Estimates for ideal, clean interfaces

{"compound": "I4₁/amd Mo₂N(001)/P6₃/mmc NbSe₂(0001) stack", "method": "surrogate r2SCAN+rVV10", "ideal work of separation (W_sep) [J/m²]": 1.98}
{"compound": "Im3̄m W(111)/Fddd TiGe₂(001) stack", "method": "surrogate r2SCAN+rVV10", "ideal work of separation (W_sep) [J/m²]": 4.08}
{"compound": "C2/m TaSb₂(201̄)/P4/nmm InBi(102) stack", "method": "surrogate r2SCAN+rVV10", "ideal work of separation (W_sep) [J/m²]": 0.8}
{"compound": "Amm2 BaTiO₃(100)/P4/nmm LaOF(100) stack", "method": "surrogate r2SCAN+rVV10", "ideal work of separation (W_sep) [J/m²]": 2.06}
{"compound": "R3̄m Ba₃Nb₂O₈(0001)/R3̄m RbTmO₂(0001) stack", "method": "surrogate r2SCAN+rVV10", "ideal work of separation (W_sep) [J/m²]": 0.79}
{"compound": "Pm-3m TiIr3(100) on Pm-3m Pd3Sn(100)", "method": "surrogate r2SCAN+rVV10", "ideal work of separation (W_sep) [J/m²]": 5.52}
{"compound": "I4̄ Ni₃P(110)/Fm3̄m NaI(110) stack", "method": "surrogate r2SCAN+rVV10", "remark": "this method failed a lab check: work of separation", "ideal work of separation (W_sep) [J/m²]": 0.64}
{"compound": "Pm3̄m YPd₃(110)/Fm3̄m ZrO₂(110) stack", "method": "surrogate r2SCAN+rVV10", "remark": "this method failed a lab check: work of separation", "ideal work of separation (W_sep) [J/m²]": 1.6}
{"compound": "R3̄c NaNO₃(101̄1)/I4₁/a CaZnF₄(001) stack", "method": "surrogate r2SCAN+rVV10", "ideal work of separation (W_sep) [J/m²]": 0.52}
{"compound": "R3̄m Cs₂O(0001)/P4/mmm K₂PtCl₄(100) stack", "method": "surrogate r2SCAN+rVV10", "ideal work of separation (W_sep) [J/m²]": 0.33}
{"compound": "Fd3̄m LaNi₂(111)/I4/mmm Ca₄As₂O(103) stack", "method": "surrogate r2SCAN+rVV10", "remark": "this method failed a lab check: work of separation", "ideal work of separation (W_sep) [J/m²]": 1.62}
{"compound": "Cd(0001) on AlF3(10−10) (rhombohedral trifluoride structure)", "method": "surrogate r2SCAN+rVV10", "remark": "this method failed a lab check: a work of adhesion's change between two substrates", "separation work [J/m²]": 0.24}
{"compound": "Cmcm TiSi₂(010)/R3̄m B₆P(101̄1) stack", "method": "surrogate r2SCAN+rVV10", "remark": "this method failed a lab check: work of separation", "ideal work of separation (W_sep) [J/m²]": 3.2}
{"compound": "R3̄m SrNiF₆(101̄0)/P4₂/mnm MnF₂(100) stack", "method": "surrogate r2SCAN+rVV10", "ideal work of separation (W_sep) [J/m²]": 0.4}
{"compound": "P6₃/mmc MoTe₂(0001)/R3̄m Ba₂NF(011̄2) stack", "method": "surrogate r2SCAN+rVV10", "ideal work of separation (W_sep) [J/m²]": 0.37}
{"compound": "P6₃/m Si₃N₄(0001)/Fm3̄m Li₂Se(111) stack", "method": "surrogate r2SCAN+rVV10", "ideal work of separation (W_sep) [J/m²]": 2.11}
{"compound": "P6̄m2 GaSe(0001)/C2/m MnPS₃(001) stack", "method": "surrogate r2SCAN+rVV10", "ideal work of separation (W_sep) [J/m²]": 0.2}
{"compound": "Pm3̄m YAg(100)/I4/mmm Ca₄As₂O(001) stack", "method": "surrogate r2SCAN+rVV10", "remark": "this method failed a lab check: work of separation", "ideal work of separation (W_sep) [J/m²]": 1.08}
{"compound": "Pnma CoB(001)/Pm3̄m PdCu₃(100) stack", "method": "surrogate r2SCAN+rVV10", "ideal work of separation (W_sep) [J/m²]": 3.84}
{"compound": "Pm3̄m HoMg(100)/Pnma YAlO₃(110) stack", "method": "surrogate r2SCAN+rVV10", "remark": "this method failed a lab check: work of separation", "ideal work of separation (W_sep) [J/m²]": 1.98}
{"compound": "Pm3̄m HoHg(100)/Cmcm NbB(111) stack", "method": "surrogate r2SCAN+rVV10", "ideal work of separation (W_sep) [J/m²]": 3.44}
{"compound": "Pm-3m TmMg(110) on P63/mmc MoS2(0001)", "method": "surrogate r2SCAN+rVV10", "remark": "this method failed a lab check: work of separation", "ideal work of separation (W_sep) [J/m²]": 1.58}
{"compound": "Im-3m Nb(110) on Pnma SrSnO3(001)", "method": "surrogate r2SCAN+rVV10", "remark": "this method failed a lab check: work of separation", "ideal work of separation (W_sep) [J/m²]": 3.89}
{"compound": "P4/mmm CuAu(101)/P6/mmm LaGa₂(101̄2) stack", "method": "surrogate r2SCAN+rVV10", "ideal work of separation (W_sep) [J/m²]": 2.37}